NdGa₂(0001) (P6/mmm)/distrontium silicide (100) (Pnma) contact, lattice match 2 / ML-r²SCAN+rVV10 with HSE06 band edges (remark: this method failed a lab check; 4f levels left out) / ΦBn 0.34 eV
vanadium monoboride (010) (Cmcm)/sodium hydride (100) (Fm3̄m) contact / ML-r²SCAN+rVV10 with HSE06 band edges (remark: this method failed a lab check) / ΦBn 0.61 eV
dimolybdenum boride (001) (I4/mcm)/zinc germanium arsenide (100) (I4̄2d) contact, lattice match 2 / ML-r²SCAN+rVV10 with HSE06 band edges (remark: this method failed a lab check) / ΦBn 0.78 eV
Fm-3m NdS(100) on R-3m RbLuSe2(11-20), fit 2 / ML-r²SCAN+rVV10 with HSE06 band edges (remark: this method failed a lab check; 4f levels left out) / ΦBn 0.30 eV
platinum diselenide (0001) (P3̄m1)/KNdTe₂(101̄4) (R3̄m) contact / ML-r²SCAN+rVV10 with HSE06 band edges (remark: this method failed a lab check; 4f levels left out) / ΦBn 1.35 eV
magnesium(0001) (P6₃/mmc)/Ge₄As₂Te₇(0001) (R3̄m) contact / ML-r²SCAN+rVV10 with HSE06 band edges (remark: this method failed a lab check) / ΦBn -0.02 eV
trivanadium silicide (110) (Pm3̄n)/boron arsenate (100) (I4̄) contact / ML-r²SCAN+rVV10 with HSE06 band edges (remark: this method failed a lab check) / ΦBn 1.83 eV
rhenium(0001) (P6₃/mmc)/cadmium diarsenide (100) (I4₁22) contact / ML-r²SCAN+rVV10 with HSE06 band edges (remark: this method failed a lab check) / ΦBn 0.06 eV
P63/mmc Ti(10-10) on Pnma CaH2(011) / ML-r²SCAN+rVV10 with HSE06 band edges (remark: this method failed a lab check) / ΦBn 0.86 eV
Cu₃Al(100) (Pmmn)/zinc telluride (110) (F4̄3m) contact / ML-r²SCAN+rVV10 with HSE06 band edges (remark: this method failed a lab check) / ΦBn 1.03 eV
molybdenum ditelluride (001) (P2₁/m)/yttrium indium oxide (101̄0) (P6₃cm) contact / ML-r²SCAN+rVV10 with HSE06 band edges (remark: this method failed a lab check) / ΦBn 1.86 eV
zirconium dihydride (101) (I4/mmm)/silver thiophosphate (010) (Pmn2₁) contact / ML-r²SCAN+rVV10 with HSE06 band edges (remark: this method failed a lab check) / ΦBn 1.02 eV
TmIn₃(100) (Pm3̄m)/rubidium hydride (100) (Fm3̄m) contact / ML-r²SCAN+rVV10 with HSE06 band edges (remark: this method failed a lab check; 4f levels left out) / ΦBn 0.24 eV
platinum silicide (100) (Pnma)/magnesium bismuthate (101) (P4₂/mnm) contact, lattice match 2 / ML-r²SCAN+rVV10 with HSE06 band edges (remark: this method failed a lab check) / ΦBn -0.95 eV
hafnium(101̄0) (P6₃/mmc)/platinum dioxide (010) (Pnnm) contact / ML-r²SCAN+rVV10 with HSE06 band edges (remark: this method failed a lab check) / ΦBn 0.73 eV
chromium tetraboride (001) (Pnnm)/magnesium silicon arsenide (101) (I4̄2d) contact / ML-r²SCAN+rVV10 with HSE06 band edges (remark: this method failed a lab check) / ΦBn 0.94 eV
HfMo₂(100) (Fd3̄m)/AlGaN₂(010) (Pmc2₁) [wurtzite (10-10)] contact / ML-r²SCAN+rVV10 with HSE06 band edges (remark: this method failed a lab check) / ΦBn 1.76 eV
scandium dodecaboride (100) (Fm3̄m)/Zr₃GeO₈(101) (I4̄2m) contact / ML-r²SCAN+rVV10 with HSE06 band edges (remark: this method failed a lab check) / ΦBn 1.56 eV
Pm-3m ScRh3(110) on Im-3 IrSb3(110) / ML-r²SCAN+rVV10 with HSE06 band edges (remark: this method failed a lab check) / ΦBn 0.73 eV
AuZn(110) (Pm3̄m)/cobalt(II) fluoride (101) (P4₂/mnm) contact / ML-r²SCAN+rVV10 with HSE06 band edges (remark: this method failed a lab check) / ΦBn 2.48 eV
erbium arsenide (100) (Fm3̄m)/cesium chloride (110) (Pm3̄m) contact / ML-r²SCAN+rVV10 with HSE06 band edges (remark: this method failed a lab check; 4f levels left out) / ΦBn 2.24 eV
P63/mmc Mg(0001) on Ibam Ba2ZnBi2(010) / ML-r²SCAN+rVV10 with HSE06 band edges (remark: this method failed a lab check) / ΦBn 0.13 eV
dinickel silicide (001) (Pnma)/BaCu₂O₂(101) (I4₁/amd) contact / ML-r²SCAN+rVV10 with HSE06 band edges (remark: this method failed a lab check) / ΦBn 0.84 eV
Pbcn Mo2C(101) on P4/mbm RbAlF4(001) / ML-r²SCAN+rVV10 with HSE06 band edges (remark: this method failed a lab check) / ΦBn 3.16 eV